Machine-learning estimates, not calculations

| crystal | space group | case | theory | remark | result |
|---|---|---|---|---|---|
| θ-Al2O3 | - | single Li interstitial with one Si atom in place of a host Al atom as its nearest neighbour | surrogate HSE06 | shallow levels aren't counted | +2/0 level relative to the VBM 5.24 eV |
| zinc-blende GaP | - | Si_Ga-Ni_i pair | estimated HSE06 | - | binding energy (positive if they attract) (Fermi level at the valence band's top) -0.5 eV |
| 3C-SiC | - | Al at a Si site next to a Sc atom occupying a Si site | surrogate HSE06 | - | binding energy (positive if they attract) (Al_Si(-1) + Sc_Si(-1) → Al_Si–Sc_Si(-2)) -0.48 eV |
| monoclinic HfO2 | - | nearest-neighbor pair of a Li atom at an interstitial site and W on the Hf site | estimated HSE06 | shallow levels aren't counted | transition level above valence band (0/-2) 5.14 eV |
| HfZrO4 | - | Ca on interstitial sites in charge state +2, ordered ferroelectric | ML-predicted r2SCAN | - | hopping barrier for long-range diffusion 2.2 eV |
| wurtzite GaN | - | La on Ga's site next to W on Ga's site | ML-HSE06 | - | neutral binding energy 0.3 eV |
| low quartz (SiO2) | - | nearest-neighbour pair of the Be-on-Si substitution and Sc substituting for Si | estimated HSE06 | - | neutral complex dissociation energy 2.13 eV |
| molybdenite (MoS2) | P63/mmc | In_Mo-V_S complex | ML-HSE06 | - | binding energy in the neutral charge state 0.65 eV |
| beta-Ga2O3 | - | nearest-neighbour configuration of the N_i defect and Zr at a site normally held by Ga | ML-estimated HSE06 | shallow levels aren't counted | thermodynamic +1/0 level above the valence band 2.03 eV |
| zircon, ZrSiO4 | - | Ni atom at an interstitial site in charge state +1 | ML-predicted r2SCAN | - | migration energy 0.37 eV |
| orthorhombic Si2N2O | - | Lu substituting for Si paired with a Cu atom at an interstitial site | estimated HSE06 | shallow levels aren't counted | thermodynamic charge transition level (+1/0) from the valence band 1.49 eV |
| monoclinic ZrO2 | - | Na_Zr substitution beside an As atom occupying an O site | surrogate HSE06 | shallow levels aren't counted | transition level below conduction band (+2/0) 2.84 eV |
| zinc-blende CdTe | - | Ca occupying one Cd site with As occupying one Te site as its nearest neighbour | estimated HSE06 | - | binding energy of the pair in charge state +1 0.33 eV |
| hexagonal La2O3 | P-3m1 | complex of P on the O site and interstitial Li | ML-predicted HSE06 | - | neutral binding energy 2.72 eV |
| cubic BN | - | B vacancy adjacent to a single K interstitial | ML-predicted HSE06 | - | complex binding energy for total charge +1 1.88 eV |
| bixbyite In2O3 | Ia-3 | substitutional Mo on the In sublattice paired with a missing O atom | estimated HSE06 | shallow levels aren't counted | transition level for +3/+2 relative to the VBM 2.01 eV |
| hafnon, HfSiO4 | - | Ni interstitial carrying total charge +1 | surrogate r2SCAN | - | diffusion barrier 0.42 eV |
| C-type Sc2O3 | - | nearest-neighbour configuration of Re substituting for Sc and the Sc interstitial | surrogate HSE06 | - | binding energy associated with Re_Sc(-2) + Sc_i(0) → Re_Sc–Sc_i(-2) 2.68 eV |
| NiSi | Pnma | H(i), orthorhombic | estimated r2SCAN | - | long-range migration barrier 0.56 eV |
| rutile TiO2 | - | As_Ti-H_i pair | ML-HSE06 | - | binding energy (positive if they attract) (As_Ti(+1) + H_i(+1) → As_Ti–H_i(+2)) 0.11 eV |
| silicon | - | Te on Si's site next to interstitial Li | estimated HSE06 | shallow levels aren't counted | position of the +3/+2 level above the VBM 0.23 eV |
| InGaZnO4 | P2/m | nearest-neighbour configuration of the Sn_Zn substitutional defect and the Ca-on-Ga substitution, an ordered alloy | ML-predicted HSE06 | - | binding energy for all-neutral constituents 3.2 eV |
| wurtzite ZnO | - | Zn_i defect as a nearest neighbour of substitutional Ga on the Zn site | estimated HSE06 | shallow levels aren't counted | ε(+3/+1) above the valence band maximum 2.27 eV |
| rhombohedral LaAlO3 | R-3c | N on O's site next to Zn on Al's site | ML-HSE06 | - | binding energy (positive if they attract) (between neutral defects) 1.16 eV |
| zinc-blende InP | F-43m | O on P's site next to interstitial vanadium (V, which isn't a vacancy) | ML-estimated HSE | - | pair binding energy (energy released on pairing) for neutral defects 1.04 eV |
| zinc-blende GaAs | F-43m | nearest-neighbor pair of an oxygen atom at an interstitial site and iodine at an arsenic site | estimated HSE06 | shallow levels aren't counted | E(+2/0) − E_VBM 1.22 eV |
| sphalerite ZnTe | - | Cu on the Zn sublattice and the Fe_i defect side by side | ML-HSE06 | shallow levels aren't counted | thermodynamic charge transition level (+1/0) from the valence band 0.47 eV |
| BeO | P63mc | Sr migration by the vacancy mechanism, wurtzite, on Be's site, paired with a vacancy of Be, charge -2 | ML-predicted r2SCAN | - | rate-limiting migration barrier 2.56 eV |
| 2H-WSe2 | P63/mmc | nearest-neighbor pair of a Li atom at an interstitial site and Nb in place of one W atom | ML-predicted HSE06 | - | binding energy (positive if they attract) (Fermi level at the valence band's top) 0.4 eV |
| GaSb | - | W_Ga–V_Ga complex, q = -1, zinc-blende | surrogate HSE06 | - | migration barrier 1.95 eV |